Machine-learning estimates, not calculations

According to ML-r²SCAN, vacancy-assisted diffusion of substitutional Mg on Si sites in SiC (F-43m) (3C, -3 charge state) has a migration barrier of 3.78 eV.